A fitted model's guesses for known or invented materials (not simulated directly)

GeMg2O4 [Imma], Ni(Ge) center
functional: ML-r²SCAN with HSE06 band edges
remark: further charges may be stable
ε(0/-) − Ev: 2.29 eV

Se2Si [P21/c], As(Se) center
functional: ML-HSE06
remark: further charges may be stable
ε(+/0) − Ev: 0.68 eV

Ba3O9Se2 [P63/mmc]
functional: an ML model of an optimally tuned hybrid with spin-orbit coupling
predicted VBM–CBM gap: 5.28 eV

Sr7SeSn8O24 [P1]
functional: ML-r²SCANh
εs: 18.9